Estimates, from a fitted model

ML-estimated a-axis lattice constant [Å]:
Nb₀.₇₅Ta₀.₂₅Se₂ [P3̄m1] | 3.41
Ni₆Sn₂.₅As₀.₅ [P6̄2m] | 6.9
Ti₂.₉₈₈Fe₀.₀₁₈₈Cu₀.₀₀₁₂Sn₀.₉₉₆ [Pm3̄n] | 5.50
YTlSe₂ [R3̄m] | 4.14
K₃In₂Br₉ [R3̄c] | 10.2
Ho₄.₁RhMg₀.₉ [F4̄3m] | 13.9
CdIn₂SnAs₄ [I4̄2m] | 6.08
Ho₂Al₈Fe [P4/mmm] | 4.93
TbCuPO [P4/nmm] | 3.76
Zn₂CuSn₂ [I4₁/amd] | 5.23
Sc₂TiCO₇ [Fd3̄m] | 10.3
Sr₂La₀.₃Nd₀.₇NbO₆ [Fm3̄m] | 7.0
SrCo₂Si₁.₉₈S₀.₀₂ [I4/mmm] | 3.95
SrNi₂(GaO₃)₂ [I4̄2m] | 6.09
Er₄.₉Gd₀.₁Re₂₄ [I4̄3m] | 8.0
CeGeHO₃ [P6̄2c] | 8.3
Nd1.3Sr0.7NiO4 [I4/mmm] | 3.91
BaSrSbCl [P4/nmm] | 4.99
Sr₃P₆Fe₈O₆ [P3̄] | 4.56
Sn(WO₄)₂ [P2₁3] | 9.5
PrAg2Al [Fm-3m] | 7.1
Ca₀.₆Ni₁₃.₄As₇ [P6̄] | 7.9
BaNb₅Na₅O₁₃F₆ [P4/nmm] | 4.55
ZrCuPb₂ [F4̄3m] | 5.78
MgCoGe3 [I4mm] | 4.44
Cu₂ZnSnS₁.₉₂Se₂.₀₈ [I4̄] | 5.52
Ce₂.₄La₀.₆InO₀.₈₇ [Pm3̄m] | 4.94
CdRe₂O₈ (cadmium perrhenate) [P31m] | 7.3
Sc₂CdTe₄ [Fd3̄m] | 11.9
In₁₃Ni₇ [R3̄m] | 5.92
Au₀.₉₁Co₀.₀₉ [Fm3̄m] | 8.0
NiC2 [P6/mmm] | 3.99